ML-DFT (PBEsol) predicts that In3Ga2Bi (space group Pn-3m, #224) has an electron-phonon resistivity at 300 K of 24.7 μΩ-cm.
ML-DFT (r2SCAN) predicts that Ti5SnSe2 (space group Cmm2) has an electron-phonon resistivity at 300 K of 87 μΩ-cm.